These calculated values have been blurred a little, so none is exact

When F at a site normally held by N immediately neighbouring Zn at a site normally held by Ga in hexagonal GaN is calculated with approximate HSE06, the binding energy (positive if they attract) (F_N(+2) + Zn_Ga(-1) → F_N–Zn_Ga(+1)) is 1.96 eV.

We ran approximate HSE06 on Ga on Hf's site next to Sc on Hf's site in Hf0.5Zr0.5O2 in hafnia's polar orthorhombic form, with Hf and Zr in alternate (001) planes (remark: the host may rearrange around Ga_Hf–Sc_Hf(+1); a lower state of Ga_Hf–Sc_Hf(+1) may be missing; the host may rearrange around Ga_Hf(+1)) and found that its fixed-charge binding energy (q = +1) is 1.24 eV.

We ran approximate HSE06 on C on O's site next to Sr on Zr's site in monoclinic ZrO2 (remark: C_O–Sr_Zr(+4) is lower with its parts further apart; the host may rearrange around C_O–Sr_Zr(+4); C_O–Sr_Zr(+4) may not be converged; C_O(+6) may not be converged) and found that its defect-pair binding energy for C_O(+6) + Sr_Zr(-2) → C_O–Sr_Zr(+4) is 3.3 eV.

When W on In's site next to interstitial H in bixbyite In2O3 is calculated with approximate HSE06, the binding energy of the pair in charge state +4 is -0.8 eV.